Rough figures, taken from calculations and perturbed at random

approximate HSE06 run on zircon-type ZrSiO4, La on the Zr sublattice paired with substitutional La on the Zr site at nearest-neighbour distance finished: binding energy (attraction positive) for La_Zr(-1) + La_Zr(-1) → La_Zr–La_Zr(-2) = 0.06 eV
approximate HSE06 run on α-Al2O3 (R-3c), complex of N at an O site and a H_i interstitial finished: neutral-state association energy = 5.55 eV
approximate HSE06 run on monoclinic HfO2 (P21/c), nearest-neighbour pair of the Sr_Hf substitutional defect and a single Al atom replacing Hf (remark: the host may rearrange around Al_Hf–Sr_Hf(+1); a lower state of Al_Hf–Sr_Hf(+1) may be missing; the host may rearrange around Sr_Hf(+1)) finished: binding energy for Al_Hf(0) + Sr_Hf(+1) → Al_Hf–Sr_Hf(+1) = 1.24 eV
approximate HSE06 run on 4H-SiC (P63mc), N_C substitution beside B on the C site finished: reaction energy gain for B_C(-1) + N_C(+1) → B_C–N_C(0) = 0.5 eV